Compound & Theory & Energy per unit interface area [J/m2] \\
\hline
TaNi2Ga on InAs(110) & ML-r2SCAN & 0.84 \\
sodium/H-terminated diamond(111) Schottky contact & ML-r2SCAN & -0.78 \\
Ti$_{2}$Ga$_{3}$/gallium phosphide (001) Schottky contact & ML-r2SCAN & 0.67 \\
YCu$_{5}$/H-terminated diamond(111) Schottky contact & ML-r2SCAN & 0.26 \\
trinickel aluminide/gallium nitride (0001) Schottky contact & ML-r2SCAN & 1.68 \\
Y$_{2}$Au/zinc selenide (001) Schottky contact & ML-r2SCAN & -1.72 \\
Hf$_{3}$Si$_{2}$/aluminum nitride (0001) Schottky contact & ML-r2SCAN & 2.16 \\
Pd$_{5}$B$_{2}$/indium arsenide (001) Schottky contact & ML-r2SCAN & 0.56 \\
dinickel boride/zinc oxide (000$\bar{1}$) Schottky contact & ML-r2SCAN & 1.60 \\
VIr/InGaAs$_{2}$(001) Schottky contact & ML-r2SCAN & 1.19 \\
BePd/diamond(111) Schottky contact & ML-r2SCAN & 3.58 \\
NiGa on 6H-SiC(0001) & ML-r2SCAN & 1.64 \\
Hf$_{3}$Ge$_{2}$/gallium nitride (0001) Schottky contact & ML-r2SCAN & 0.24 \\
HfPd$_{3}$/AlGaSb$_{2}$(110) Schottky contact & ML-r2SCAN & 0.75 \\
niobium monoboride/N-terminated diamond(111) Schottky contact & ML-r2SCAN & 4.94 \\
HfB2 on InAlAs2(001) & ML-r2SCAN & 1.89 \\
NbPt$_{2}$/cadmium selenide (0001) Schottky contact & ML-r2SCAN & 1.21 \\
Cr3Si on H-terminated diamond(001) & ML-r2SCAN & 3.03 \\
TiOs on Ge(111) & ML-r2SCAN & 1.22 \\
titanium monotelluride/germanium(111) Schottky contact & ML-r2SCAN & 0.27 \\
Pt3Zn on 4H-SiC(000-1) & ML-r2SCAN & -0.02 \\
pentamagnesium digallide/zinc selenide (110) Schottky contact & ML-r2SCAN & -0.44 \\
CoGa3 on InAlP2(110) & ML-r2SCAN & 0.85 \\
Ni3Sb on N-terminated diamond(001) & ML-r2SCAN & 3.53 \\
ReO3 on GaAs(110) & ML-r2SCAN & -0.93 \\
IrGe/4H-SiC(000$\bar{1}$) Schottky contact & ML-r2SCAN & 1.24 \\
Mo3Si on AlGaSb2(001) & ML-r2SCAN & 1.48 \\
WN on ZnO(0001) & ML-r2SCAN & -1.50 \\
zirconium carbide/InGaAs$_{2}$(001) Schottky contact & ML-r2SCAN & 0.30 \\
niobium monoxide/AlGaSb$_{2}$(110) Schottky contact & ML-r2SCAN & -0.43 \\
HfGa3 on β-Ga2O3(-201) & ML-r2SCAN & -0.38 \\
Au$_{5}$Sn/InAlP$_{2}$(001) Schottky contact & ML-r2SCAN & 0.27 \\